Surrogate-model predictions

α-quartz SiO2 (space group P3221), As_Si-Na_i complex
functional: ML-HSE06
binding energy when E_F lies at the valence band's top: -1.27 eV

α-GaN, nearest-neighbour pair of interstitial Fe and one Ni atom in an interstitial position
functional: estimated HSE06
pair binding energy for a Fermi level at mid-gap: 0.12 eV

zinc-blende GaP, Li on Ga's site next to Na on Ga's site
functional: ML-predicted HSE06
complex binding energy for total charge -3: -0.19 eV

cubic Sc2O3 (space group Ia-3), F substituting for O paired with a Ti atom occupying a Sc site
functional: ML-HSE06
pair binding energy for a Fermi level at the conduction band's bottom: 0.07 eV

germanium, N substituting for Ge immediately neighbouring substitutional Be on the Ge site
functional: ML-HSE06
binding energy at E_F = mid-gap: 0.96 eV

A-La2O3, Mn at an interstitial site immediately neighbouring a single Cu interstitial
functional: ML-estimated HSE06
binding energy of the pair in charge state -2: 0.52 eV

cubic CdTe, tin replacing a cadmium atom beside substitutional iodine on the tellurium sublattice
functional: ML-predicted HSE06
binding energy (Fermi level at the valence band's top): -0.77 eV

θ-Al2O3, Ti on the Al site next to a K_i interstitial
functional: surrogate HSE06
binding energy with pair and constituents neutral: 1.86 eV